Task: estimate the ML-DFT (r2SCAN) result for tetragonal Pd6Fe10NbHf2 (P4/mmm).
Answer: absorption of a small sphere in water (400 to 700 nm) 13.2 μm²/μm³

Q: What does ML-DFT (r2SCAN) give for tetragonal Ga5Al2Mg2Ge5 (P4/nmm)?
A: The absorption of a small sphere in water (400 to 700 nm) is 6.83 μm²/μm³.

Task: estimate the ML-DFT (r2SCAN) result for tetragonal BiCrVTi5 (I-4m2).
Answer: absorption of a small sphere in water (400 to 700 nm) 12.2 μm²/μm³

Task: estimate the ML-DFT (r2SCAN) result for rhombohedral Pt7CaDy2B2 (R-3m).
Answer: absorption of a small sphere in water (400 to 700 nm) 16.9 μm²/μm³

Task: estimate the ML-DFT (r2SCAN) result for orthorhombic Cu2LaSrSi2 (Pmm2).
Answer: absorption of a small sphere in water (400 to 700 nm) 21.6 μm²/μm³

Task: estimate the ML-DFT (r2SCAN) result for Sr6Sc2BO12 (P2/m).
Answer: absorption of a small sphere in water (400 to 700 nm) 2.65 μm²/μm³

Q: What does ML-DFT (r2SCAN) give for hexagonal Ru9Mn2La (P6/mmm)?
A: The absorption of a small sphere in water (400 to 700 nm) is 8.81 μm²/μm³.

Task: estimate the ML-DFT (r2SCAN) result for orthorhombic Sn6Cr5Ca (Immm).
Answer: absorption of a small sphere in water (400 to 700 nm) 12.5 μm²/μm³

Q: What does ML-DFT (r2SCAN) give for Sc2ZrIr (I4/mmm)?
A: The absorption of a small sphere in water (400 to 700 nm) is 17.5 μm²/μm³.

Task: estimate the ML-r²SCAN+rVV10 result for rhombohedral Mn2HfGeSe7 (R3m).
Answer: absorption of a small sphere in water (400 to 700 nm) 12.5 μm²/μm³

Task: estimate the ML-DFT (r2SCAN) result for hexagonal In3NiTi2 (P63/mmc).
Answer: absorption of a small sphere in water (400 to 700 nm) 13.2 μm²/μm³

Task: estimate the ML-DFT (r2SCAN) result for tetragonal Na5Ag4Si (P4/mmm).
Answer: absorption of a small sphere in water (400 to 700 nm) 34.4 μm²/μm³

Task: estimate the ML-DFT (r2SCAN) result for MnPtGe (P63/mmc).
Answer: absorption of a small sphere in water (400 to 700 nm) 15.5 μm²/μm³

Q: What does ML-DFT (r2SCAN) give for orthorhombic AlCuZr (Imm2)?
A: The absorption of a small sphere in water (400 to 700 nm) is 17.7 μm²/μm³.

Q: What does ML-DFT (r2SCAN) give for monoclinic Sn4In2Cu2Ca3 (Cm)?
A: The absorption of a small sphere in water (400 to 700 nm) is 12.1 μm²/μm³.

Q: What does ML-r²SCAN+rVV10 give for Ba5Bi4Se (I4/mmm)?
A: The absorption of a small sphere in water (400 to 700 nm) is 16.2 μm²/μm³.

Q: What does ML-DFT (r2SCAN) give for tetragonal SnIr4La2As3 (P-4m2)?
A: The absorption of a small sphere in water (400 to 700 nm) is 13.9 μm²/μm³.

Task: estimate the ML-DFT (r2SCAN) result for TaNbVFe2Ge4 (R3m).
Answer: absorption of a small sphere in water (400 to 700 nm) 11.1 μm²/μm³

Task: estimate the ML-DFT (r2SCAN) result for tetragonal Pd2Ti4La (I41/amd).
Answer: absorption of a small sphere in water (400 to 700 nm) 16.1 μm²/μm³

Task: estimate the ML-DFT (r2SCAN) result for hexagonal Co6ScGe4Si2 (P6/mmm).
Answer: absorption of a small sphere in water (400 to 700 nm) 13.3 μm²/μm³

Q: What does ML-DFT (r2SCAN) give for triclinic Pd9Ni3Co4Mn4U (P1)?
A: The absorption of a small sphere in water (400 to 700 nm) is 13.2 μm²/μm³.

Q: What does ML-DFT (r2SCAN) give for tetragonal HfPtBe6 (I4/mmm)?
A: The absorption of a small sphere in water (400 to 700 nm) is 16.8 μm²/μm³.

Task: estimate the ML-DFT (r2SCAN) result for WNi2Ga (P4/mmm).
Answer: absorption of a small sphere in water (400 to 700 nm) 14.5 μm²/μm³

Q: What does ML-DFT (r2SCAN) give for tetragonal Ga4AgPt3Sr2 (P-4m2)?
A: The absorption of a small sphere in water (400 to 700 nm) is 28.1 μm²/μm³.